{"compound": "In2SrCl4", "space_group": "Pbam", "method": "ML-hybrid DFT (HSE06)", "predicted electronic band gap [eV]": 3.20}
{"compound": "Na2Sr3AlAgP4", "space_group": "P63mc", "method": "ML-hybrid DFT (HSE06)", "predicted electronic band gap [eV]": 1.45}
{"compound": "FrRb3O", "space_group": "Pm-3m", "method": "ML-hybrid DFT (HSE06)", "predicted electronic band gap [eV]": 0.00}
{"compound": "Ba24Ca7ZnO32", "space_group": "R3m", "method": "ML-PBE0", "predicted electronic band gap [eV]": 4.40}
{"compound": "Cs2CdNiCl6", "space_group": "P1", "method": "ML-hybrid DFT (HSE06)", "predicted electronic band gap [eV]": 4.04}
{"compound": "Ca7W4O19", "space_group": "C2/m", "method": "an ML model of an optimally tuned hybrid with spin-orbit coupling", "predicted electronic band gap [eV]": 4.62}
{"compound": "AgCu2AsO4", "space_group": "P-42c", "method": "ML-hybrid DFT (HSE06)", "predicted electronic band gap [eV]": 0.84}
{"compound": "KC3ON4H", "space_group": "P21/c", "method": "ML-hybrid DFT (HSE06)", "predicted electronic band gap [eV]": 3.87}
{"compound": "U6SiSe3S2", "space_group": "C2/m", "method": "ML-hybrid DFT (HSE06)", "predicted electronic band gap [eV]": 0.00}
{"compound": "copper sesquioxide", "space_group": "P4/nmm", "method": "ML-hybrid DFT (HSE06)", "predicted electronic band gap [eV]": 1.63}
{"compound": "ordered TlHg1.5Cd0.5GaS4", "space_group": "P1", "method": "ML-hybrid DFT (HSE06)", "predicted electronic band gap [eV]": 2.30}
{"compound": "Ni(IO3)2·4H2O", "space_group": "P21/c", "method": "ML-hybrid DFT (HSE06)", "predicted electronic band gap [eV]": 4.96}